Compound  Symmetry  Theory  Remark  Result
intermetallic LaTc2  P63/mmc  ML-DFT (r2SCAN)  -  plasma frequency ωp 3.8 eV
film of MAX-phase Zr2InN(0001) on tetragonal MnIr(110)  -  ML-r²SCAN+rVV10  this method failed a lab check  W_sep 5.0 J/m^2
Zn11Ni9Ge2Se16  P4mm  ML-r²SCAN+rVV10  -  ΔHf -0.5 eV atom⁻¹
a-HfSiO4 covered by Hf3V  -  ML-DFT (r2SCAN)  a learned potential made the glass  unrelaxed work of separation 3.2 J/m^2
In0.75Ga0.25P0.8125Sb0.1875–InGaP (In fraction 0.5625) heterointerface on In0.625Ga0.375As(001)  -  ML-HSE06 + spin-orbit coupling  this method failed a lab check  band offset CBM(In0.5625Ga0.4375P) − CBM(In0.75Ga0.25P0.8125Sb0.1875) 0.2 eV
PbSb4O12  C2  ML-DFT (r2SCAN)  -  effective mass of holes 7 m₀
Pb39Si24Te24Se13 glass (at.%)  -  ML-r²SCAN+rVV10  a learned potential made the glass  material density 6.1 g/cm^3
lanthanum cobalt palladium oxide LaCoPdO4  P-1  ML-r²SCAN+U  -  modulus of rigidity (G) 46 GPa